Formula	Method	Remark	Conduction-band offset (second layer minus the first layer) [eV]
In0.125Ga0.875As0.9375P0.0625/InxGa1−xAs (x = 0.4375) (substrate: GaAs(001))	ML-HSE06 + SOC	this method failed a lab check	-0.23
In0.375Ga0.625As/Ge on GaAs(001)	ML-HSE06 + SOC	this method failed a lab check	0.30
Al0.125Ga0.875As0.8125Sb0.1875/MgS (substrate: GaAs(110))	ML-HSE06 + SOC	this method failed a lab check	0.36
InxAl1−xN (x = 0.1875)/AlxGa1−xN (x = 0.0625) (substrate: GaN(10−10))	ML-HSE06 + SOC	this method failed a lab check	-0.20